ML-r2SCAN predicts that the Ir–Bi antisite pair in Bi5Ir3 in Pbam (charge: 0) has an energy to exchange two nearby atoms of 2.97 eV.

ML-r2SCAN predicts that the Tl–Hg antisite pair in Cs3Hg6Tl in R-3m (charge: 0) has an energy to exchange two nearby atoms of 0.11 eV.

ML-r2SCAN gives Ni and Zn on each other's sites in Ni3ZnC in Pm-3m (charge: 0) an energy to exchange two nearby atoms of 1.51 eV.

ML-r2SCAN+rVV10 gives Hg and Zn on each other's sites in Hg5Zn7S12 in C2 (charge: 0) an energy to exchange two nearby atoms of -0.03 eV.